the a-TiO1.71N0.19/GaSb interface was studied in ML-r2SCAN with hybrid band edges (remark: a learned potential made the glass; this method failed a lab check), where its ΔEc (Ti1O1.71N0.19 relative to GaSb) equals 0.61 eV.